Values estimated by a neural network for real and hypothetical materials:

ML-r2SCAN meta-GGA run on Ba2F6V in #42 finished: hole eff. mass = 36 m_0
ML-r2SCAN meta-GGA run on SiO2/HfO2 (amorphous, oxide dipole layer with La/P = 50/50) (remark: a learned potential made the glass; this method failed a lab check; the HfO2 is largely crystalline) finished: ΔV_T = -0.490 V
ML-r2SCAN meta-GGA run on AgKN2O4 in #43 finished: compression modulus = 23.8 GPa
ML-r2SCAN+rVV10 with HSE06 band edges run on NaCl(100) (Fm-3m)/Si(111) (Fd-3m) interface finished: barrier height for holes going from NaCl to Si = -4.07 eV
ML-r2SCAN+rVV10 run on glassy Al38.7Zn1.6O59.7 (remark: a learned potential made the glass) finished: gravimetric density = 3.25 g/cc
ML-r2SCAN+rVV10 run on bilayer HfNBr (space group 59) (remark: this method failed a lab check) finished: W_sep = 0.254 J/m2
ML-DD-RSH-CAM run on Na2ScInSe4 in P2/m, Na on Se's site (remark: further charges may be stable) finished: transition level ε(0/−1) measured from the VBM = 2.02 eV
ML-HSE06 + SOC run on In0.75Al0.25P0.9375Sb0.0625/Al0.75In0.25As heterostructure on a (001) GaAs substrate (remark: this method failed a lab check) finished: barrier height for holes going from In0.75Al0.25P0.9375Sb0.0625 to In0.25Al0.75As = 0.04 eV
ML-r2SCAN+rVV10 with HSE06 band edges run on Sb(0001) on KBr(110) (rock salt structure) finished: n-type barrier height = 3.03 eV
ML-r2SCAN with HSE06 band edges run on As3Ga3O15Si2Zr in #1, Cu in an interstitial position (Cu_i), in the growth that favours it most (remark: further charges may be stable) finished: E_form (E_F at midgap) = 1.72 eV
ML-r2SCAN with HSE06's shift run on glassy Hf26.5Sr4.8Ta3.1O65.6 (remark: a learned potential made the glass; this method failed a lab check) finished: predicted Tauc bandgap E_g = 5.27 eV
ML-r2SCAN meta-GGA run on LiMnP in #166 finished: ε(0) = 14.0
ML-r2SCAN with HSE06 band edges run on stannite Cu2HgS4Sn, substitutional Li impurity at the Hg site (LiHg), in the growth that favours it most (remark: further charges may be stable) finished: E_form (E_F at midgap) = 0.32 eV
ML-r2SCAN meta-GGA run on Mn4Sn4W in #12 finished: predicted band gap = 0.00 eV
ML-r2SCAN with HSE06's shift run on glassy SbTe (atomic ratio Sb:Te = 8:92) (remark: a learned potential made the glass; this method failed a lab check) finished: predicted Tauc bandgap E_g = 0.45 eV
ML-r2SCAN+rVV10 with HSE06 band edges run on Ga2O3(01-12) (R-3c)/LaYO3(110) (Pnma) interface finished: barrier height for holes going from Ga2O3 to LaYO3 = -0.75 eV
ML-r2SCAN+rVV10 run on CoNi2O6S3 in #4 finished: predicted band gap = 0.90 eV
ML-r2SCAN with HSE06 band edges run on LaGa2/Si(111) Schottky contact, with B segregated at the interface (remark: this method failed a lab check) finished: n-type barrier height = 0.43 eV
ML-HSE06 hybrid DFT run on Cu4FeAl3O8 in P1, (001) surface, from the bulk band edges finished: ionisation energy = 5.80 eV
ML-r2SCAN+D4 run on (01-11)-oriented BiI2LiSe surface in #156 finished: ionisation energy = 5.90 eV
ML-r2SCAN meta-GGA run on N4Sc3Sm in #139 (remark: without LO-TO splitting) finished: maximum zone-center phonon frequency (no LO-TO splitting) = 573 cm-1
ML-r2SCAN+rVV10 with HSE06 band edges run on Pt(100) (Fm-3m)/BaMg2Bi2(0001) (P-3m1) (remark: this method failed a lab check) finished: n-type barrier height = 0.35 eV
ML-r2SCAN+rVV10 run on LaSc2Pt2 in I4/mmm, (103) surface finished: workfunction = 3.24 eV
ML-r2SCAN+rVV10 with HSE06 band edges run on RbBr(110) (Fm-3m)/HfO2(110) (Fm-3m) interface finished: barrier height for holes going from RbBr to HfO2 = -0.37 eV
ML-HSE06 hybrid DFT run on K2O3Po2 in #199 finished: ε(0) = 10.0
ML-r2SCAN meta-GGA run on Ca3Fe3Ge4Ni4Pt in #129 finished: E_form = -0.43 eV per atom
ML-r2SCAN meta-GGA run on NaCd4(BO3)3 in P2/c, (001) surface, from the bulk band edges finished: ionisation energy = 5.63 eV
ML-r2SCAN+rVV10 run on (100)-oriented BiCsGeS4 surface in #126 finished: surface formation energy = 0.24 J/m2
ML-HSE06 hybrid DFT run on CuO2Sr in #123 finished: effective mass of electrons = 0.72 m_0
ML-r2SCAN meta-GGA run on Ba3FeMo2O9 in #99 finished: predicted band gap = 0.00 eV
ML-r2SCAN meta-GGA run on CuMn2Rh3 in P4/mmm finished: E_form = -0.27 eV per atom
ML-r2SCAN meta-GGA run on RhPb/ZnO(000-1) Schottky contact finished: areal energy density of the interface = 1.05 J/m2